WMg3N4 (space group Pmn21), N self-interstitial (N_{i}) by ML-DD-RSH-CAM (remark: further charges may be stable) => transition level ε(+/0) measured from the VBM 1.93 eV